Output of a DFT surrogate for known or invented materials (not simulated directly):

1. Mn15Zn2Cr3Ni60 [P-4m2]: ML-r2SCAN universal elastic anisotropy index 0.83
2. Ni6ZnPb [P-6m2]: ML-r2SCAN universal elastic anisotropy index 0.222
3. BaIrAs2 [Pmn2_1]: ML-r2SCAN universal elastic anisotropy index 0.63
4. Ba6Ga10As14N [Pmm2]: ML-r2SCAN universal elastic anisotropy index 0.29
5. S12H12Cl4CuP2 [P-1]: ML-r2SCAN+rVV10 universal elastic anisotropy index 1.65
6. Nd5Zr9Cu5N3O16 [I-43m]: ML-r2SCAN universal elastic anisotropy index 0.158
7. Bi(SO4)F [C2/m]: ML-r2SCAN universal elastic anisotropy index 8.3
8. BaMgGa4Sn4 [Cmmm]: ML-r2SCAN universal elastic anisotropy index 2.45
9. YAgSnTe3 [P21/m]: ML-r2SCAN+rVV10 universal elastic anisotropy index 1.72
10. Ta2Co2In [P4/mbm]: ML-r2SCAN universal elastic anisotropy index 0.119
11. Hf3MoPd3Ge2 [P-62m]: ML-r2SCAN universal elastic anisotropy index 0.275
12. Hf4ScC4 [I4/m]: ML-r2SCAN universal elastic anisotropy index 0.060
13. BiSiO4 [Pnc2]: ML-r2SCAN+U universal elastic anisotropy index 0.72
14. Ta8Nb3 [C2/m]: ML-r2SCAN universal elastic anisotropy index 0.063
15. Ca5Pt4AuAl15 [I4mm]: ML-r2SCAN universal elastic anisotropy index 0.253
16. Mn2Cu2RhPtAl2 [P1]: ML-r2SCAN universal elastic anisotropy index 3.0
17. CaLa2ZrAs4 [P2/m]: ML-r2SCAN+rVV10 universal elastic anisotropy index 0.74
18. CsPrMnCl3F3 [P21/m]: ML-r2SCAN universal elastic anisotropy index 1.47
19. H35C28SBrN6 [P21/c]: ML-r2SCAN+rVV10 universal elastic anisotropy index 2.33
20. Sr2ErAg9 [R-3m]: ML-r2SCAN universal elastic anisotropy index 0.229
21. niobium oxytribromide (NbOBr3) [C2]: ML-r2SCAN+rVV10 universal elastic anisotropy index 3.8
22. Ca2Zn3Ni3Ru [R-3m]: ML-r2SCAN universal elastic anisotropy index 0.53
23. SnSe3 [P2_1/m]: ML-r2SCAN+rVV10 universal elastic anisotropy index 2.46
24. MgZnSe2 [P3m1]: ML-r2SCAN+rVV10 universal elastic anisotropy index 0.267
25. La2AuGa3Sn4 [P-4m2]: ML-r2SCAN universal elastic anisotropy index 1.67
26. BiHf3F15 [R-3c]: ML-r2SCAN+U universal elastic anisotropy index 1.43
27. Ta3TiSb6 [P6_322]: ML-r2SCAN universal elastic anisotropy index 0.157
28. BaMgSn(PO4)2 [Pca2_1]: ML-r2SCAN universal elastic anisotropy index 0.60
29. Ba2SrF6 [P6/mmm]: ML-r2SCAN universal elastic anisotropy index 0.170
30. Sc12GaNi2Sb10S5 [Imm2]: ML-r2SCAN universal elastic anisotropy index 0.32
31. Th2UCl9 [Pc]: ML-r2SCAN+rVV10 universal elastic anisotropy index 1.29
32. ScInSe2 [Pna2_1]: ML-r2SCAN universal elastic anisotropy index 1.41